These calculated values have been blurred a little, so none is exact

With approximate HSE06, we obtain for a complex of Ge substituting for Zr and Sr replacing a Zr atom in m-ZrO2 (remark: the host may rearrange around Ge_Zr–Sr_Zr(0)) a thermodynamic 0/-2 level above the valence band of 1.57 eV. Calculations on the Cl_O-O_i pair in α-Al2O3 (space group R-3c) with approximate HSE06 yield a reaction energy gain for Cl_O(+1) + O_i(-2) → Cl_O–O_i(-1) of 1.38 eV. Calculations on the 1NN complex of N substituting for O with Mg on the Hf sublattice in polar orthorhombic HfO2 with approximate HSE06 (remark: the host may rearrange around Mg_Hf–N_O(0)) yield a +2/0 transition level relative to the CBM (downward) of 3.33 eV. With approximate HSE06, we obtain for a nearest-neighbor pair of a Si_C substitution and Mg replacing a C atom in C (space group Fd-3m) an equilibrium binding energy at the valence band's top of 1.05 eV. With approximate HSE06, we obtain for a complex of P occupying one Si site and one La atom in place of a host Hf atom at nearest-neighbour separation in HfSiO4 (space group I41/amd) (remark: La_Hf–P_Si(-4) has rearranged away from the named sites; some electrons of La_Hf–P_Si(-4) may be the host's own; La_Hf–P_Si(-4) may not be converged) a thermodynamic -2/-4 level above the valence band of 7.1 eV. Calculations on substitutional C on the B site and the N-on-B substitution side by side in h-BN (space group P63/mmc) with approximate HSE06 (remark: some electrons of C_B–N_B(-2) may be the host's own; the host may rearrange around N_B(-1)) yield a pair binding energy (C_B(-1) + N_B(-1) → C_B–N_B(-2)) of 2.01 eV. With approximate HSE06, we obtain for the first-neighbour pair formed by O at a site normally held by C and P at a site normally held by C in 4H-SiC (space group P63mc) a binding energy, neutral complex from neutral partners of 0.86 eV. Calculations on a complex of Al replacing a Ga atom and F in place of one O atom in β-Ga2O3 (space group C2/m) with approximate HSE06 yield a complex binding energy, Al_Ga(0) + F_O(+1) → Al_Ga–F_O(+1) of -0.05 eV. With approximate r2SCAN, we obtain for the K interstitial [+1] in rhombohedral LaAlO3 a migration barrier (in all three dimensions) of 1.29 eV. Calculations on vacancy-mediated gallium diffusion in YOF (space group R-3m) (rhombohedral, on Y's site, paired with a vacancy of Y, charge -3) with approximate r2SCAN yield a migration barrier (within the (0 0 1) plane) of 3.17 eV. With approximate HSE06, we obtain for Ca-site Sn with an adjacent Ca vacancy carrying total charge 0 in CaF2 (fluorite-type) an activation energy for migration (in all three dimensions) of 1.71 eV. With approximate HSE06, we obtain for the 0 state of diffusing Pd interstitials in Y3Al5O12 (space group Ia-3d) (garnet) a migration barrier (in all three dimensions) of 0.11 eV. Calculations on migration of interstitial Fe in Si3N4 (space group P63/m) (β-phase, charge 0, unpaired electrons: 2) with approximate r2SCAN yield a migration barrier (along [0 0 1]) of 0.36 eV. Calculations on the Si_Ga substitutional defect paired with C substituting for N at nearest-neighbour distance in wurtzite GaN with approximate HSE06 yield a binding energy when E_F lies at the conduction band's bottom of 0.77 eV. With approximate HSE06, we obtain for migration of interstitial nickel in YF3 (space group Pnma) (orthorhombic, charge +2, unpaired electrons: 2) a rate-limiting migration barrier (along [0 1 0]) of 1.53 eV. With approximate HSE06, we obtain for a complex of N at a site normally held by O and the H interstitial at nearest-neighbour separation in bixbyite Sc2O3 a thermodynamic 0/-2 level above the valence band of 4.35 eV. Calculations on the N_O-Na_Mg complex in rock-salt MgO with approximate HSE06 yield a reaction energy gain for N_O(0) + Na_Mg(-1) → N_O–Na_Mg(-1) of 0.27 eV. With approximate HSE06, we obtain for Au replacing a Si atom paired with substitutional S on the Si sublattice in silicon a binding energy, neutral complex from neutral partners of 2.56 eV. With approximate HSE06, we obtain for Al on Zr's site next to Ga on Hf's site in Hf0.5Zr0.5O2 in hafnia's polar orthorhombic form, with Hf and Zr in alternate (001) planes (remark: the host may rearrange around Al_Zr–Ga_Hf(+1); the host may rearrange around Ga_Hf(+1)) a complex binding energy, Al_Zr(0) + Ga_Hf(+1) → Al_Zr–Ga_Hf(+1) of 1.61 eV. With approximate HSE06, we obtain for F on S's site next to a vacancy of Mo in 2H-MoS2 (space group P63/mmc) a ε(0/-1) above the valence band maximum of -0.09 eV. With approximate HSE06, we obtain for the nearest-neighbour configuration of Be substituting for Ga and an empty As lattice site in ZB GaAs (remark: v_As can rearrange into a lower defect) a binding energy (positive if they attract) (Be_Ga(-1) + v_As(+3) → Be_Ga–v_As(+2)) of 0.84 eV. Calculations on the N_O-H_i complex in hexagonal La2O3 with approximate HSE06 (remark: N_O–H_i(+5) may not be converged; N_O(+4) may not be converged) yield a fixed-charge binding energy (q = +5) of -0.04 eV. Calculations on vacancy-mediated Ti_Ta (V_Ta partner) in WC-type TaN with approximate r2SCAN yield a migration energy (within the (0 0 1) plane) of 3.88 eV. Calculations on the N_O-N_O pair in rutile GeO2 with approximate HSE06 yield a neutral-state association energy of -0.03 eV.